Machine-learning estimates, not calculations

ZrO₂ (P2₁/c), V_{Zr}-mediated Mo_{Zr} diffusion, monoclinic, -2 charge state by estimated DFT (r2SCAN) => migration barrier 3.09 eV
wurtzite GaN (P63mc), Hf on Ga's site next to S on N's site by ML-hybrid DFT (HSE06) => complex binding energy (Hf_{Ga}⁺¹ + S_{N}⁺¹ ⇌ (Hf_{Ga}–S_{N})⁺², energy released on pairing) -0.75 eV
2H-WSe2 (P63/mmc), Ca on W's site next to Nb on W's site by estimated hybrid DFT (HSE06) => complex binding energy (Fermi energy at mid-gap, energy released on pairing) -0.25 eV
zinc-blende InP (F-43m), N on P's site next to interstitial Ni by surrogate hybrid DFT (HSE06) => complex binding energy (neutral pair from neutral constituents, energy released on pairing) 0.3 eV
cubic BN, S–F defect pair (S_{N}–F_{N}) by surrogate hybrid DFT (HSE06) => complex binding energy (Fermi energy at mid-gap, energy released on pairing) -0.85 eV
wurtzite BeO, vacancy–Ge defect pair (V_{Be}–Ge_{Be}) by ML-estimated hybrid DFT (HSE06) => complex binding energy (Ge_{Be}⁺² + V_{Be}⁻¹ ⇌ (Ge_{Be}–V_{Be})⁺¹, energy released on pairing) 1.76 eV
AlN, Mg–As defect pair (Mg_{Al}–As_{Al}) by surrogate hybrid DFT (HSE06) => complex binding energy (neutral pair from neutral constituents, energy released on pairing) 3.11 eV
cubic In₂O₃, H–Mn defect pair (Hᵢ–Mn_{In}) by ML-estimated hybrid DFT (HSE06) => complex binding energy (Fermi level at the host's own trapped hole's level, energy released on pairing) -0.61 eV
ZnSe, vacancy–C defect pair (V_{Zn}–C_{Zn}) by estimated hybrid DFT (HSE06) (remark: shallow levels aren't counted) => ε(-2/0) − E_v 2.03 eV
zinc-blende SiGe (F4̄3m), N–Sn defect pair (Nᵢ–Sn_{Ge}), modeled as an ordered alloy by estimated hybrid DFT (HSE06) => complex binding energy (Sn_{Ge}⁰ + Nᵢ⁻¹ ⇌ (Sn_{Ge}–Nᵢ)⁻¹, energy released on pairing) 0.08 eV
ZnO, F–Be defect pair (Fᵢ–Be_{Zn}) by surrogate hybrid DFT (HSE06) (remark: shallow levels aren't counted) => ε(0/+1) − E_v 0.38 eV
monoclinic HfO₂, W–Fe defect pair (W_{Hf}–Fe_{Hf}) by surrogate hybrid DFT (HSE06) => complex binding energy (Fe_{Hf}⁰ + W_{Hf}⁺² ⇌ (Fe_{Hf}–W_{Hf})⁺², energy released on pairing) 0.1 eV
monoclinic Ga₂O₃, Ti–Na defect pair (Ti_{Ga}–Na_{Ga}) by estimated hybrid DFT (HSE06) => complex binding energy (Na_{Ga}⁰ + Ti_{Ga}⁺¹ ⇌ (Na_{Ga}–Ti_{Ga})⁺¹, energy released on pairing) 0.48 eV
cubic BAs, Cu on B's site next to S on As's site by ML-estimated hybrid DFT (HSE06) => complex binding energy (Cu_{B}⁻² + S_{As}⁺¹ ⇌ (Cu_{B}–S_{As})⁻¹, energy released on pairing) 1.85 eV
Si, vanadium at an interstitial site next to O at an interstitial site by ML-hybrid DFT (HSE06) => complex binding energy (Oᵢ⁰ + vanadiumᵢ⁺² ⇌ (Oᵢ–vanadiumᵢ)⁺², energy released on pairing) 0.58 eV
rhombohedral LaAlO3 (R-3c), C on O's site next to Zr on Al's site by ML-hybrid DFT (HSE06) (remark: shallow levels aren't counted) => ε(0/+1) − E_v 2.75 eV
MgO, Sn–La defect pair (Sn_{Mg}–La_{Mg}) by estimated hybrid DFT (HSE06) => complex binding energy (La_{Mg}⁺¹ + Sn_{Mg}⁰ ⇌ (La_{Mg}–Sn_{Mg})⁺¹, energy released on pairing) 0.18 eV
4H-SiC (P6₃mc), Cr–Sc defect pair (Crᵢ–Sc_{Si}) by ML-hybrid DFT (HSE06) => complex binding energy (Fermi energy at the valence band edge, energy released on pairing) 1.2 eV
CdTe, Ge interstitial migration, +1 charge state by ML-predicted DFT (r2SCAN) => migration barrier 0.58 eV
anatase TiO₂, Na–H defect pair (Naᵢ–Hᵢ) by ML-hybrid DFT (HSE06) => complex binding energy (Fermi energy at the conduction band edge, energy released on pairing) -0.03 eV
HfZrO₄ (Pc), vacancy–Ba defect pair (V_{O}–Ba_{Zr}), modeled as an ordered alloy by surrogate hybrid DFT (HSE06) => complex binding energy (Ba_{Zr}⁰ + V_{O}⁺² ⇌ (Ba_{Zr}–V_{O})⁺², energy released on pairing) 1.54 eV
GaAs, Cu–Ag defect pair (Cuᵢ–Ag_{Ga}) by ML-hybrid DFT (HSE06) => complex binding energy (Ag_{Ga}⁻² + Cuᵢ⁺¹ ⇌ (Ag_{Ga}–Cuᵢ)⁻¹, energy released on pairing) 0.89 eV
Ge, Zn–Si defect pair (Zn_{Ge}–Si_{Ge}) by ML-estimated hybrid DFT (HSE06) => complex binding energy (neutral pair from neutral constituents, energy released on pairing) -0.05 eV
theta-Al₂O₃, H–S defect pair (Hᵢ–S_{O}) by ML-predicted hybrid DFT (HSE06) => complex binding energy (neutral pair from neutral constituents, energy released on pairing) 0.13 eV
CuAu-I ordered InGaAs₂, Na–Be defect pair (Naᵢ–Be_{Ga}), modeled as an ordered alloy by estimated hybrid DFT (HSE06) => complex binding energy (Be_{Ga}⁻¹ + Naᵢ⁺¹ ⇌ (Be_{Ga}–Naᵢ)⁰, energy released on pairing) 0.33 eV
GaSb, Be interstitial migration, neutral by estimated DFT (r2SCAN) => migration barrier 0.72 eV
C (Fd-3m), As on C's site next to interstitial Cu by ML-predicted hybrid DFT (HSE06) => complex binding energy (As_{C}⁺¹ + Cuᵢ⁻¹ ⇌ (As_{C}–Cuᵢ)⁰, energy released on pairing) 2.1 eV
2H-MoS₂, K–Mo defect pair (Kᵢ–Mo_{S}) by surrogate hybrid DFT (HSE06) (remark: shallow levels aren't counted) => ε(+1/+2) − E_v 0.23 eV
Ir, V_{Ir}-mediated S_{Ir} diffusion by ML-DFT (r2SCAN) => migration barrier 1.7 eV
α-quartz SiO₂ (P3₂21), Si–Hf defect pair (Siᵢ–Hf_{Si}) by ML-hybrid DFT (HSE06) => complex binding energy (Fermi energy at the conduction band edge, energy released on pairing) 1.05 eV
WS₂ (P6₃/mmc), In interstitial migration, bulk 2H, +1 charge state by ML-DFT (r2SCAN) => migration barrier 1.43 eV
rutile GeO₂, N–Li defect pair (Nᵢ–Li_{Ge}) by ML-estimated hybrid DFT (HSE06) => complex binding energy (Li_{Ge}⁻³ + Nᵢ⁺¹ ⇌ (Li_{Ge}–Nᵢ)⁻², energy released on pairing) 2.44 eV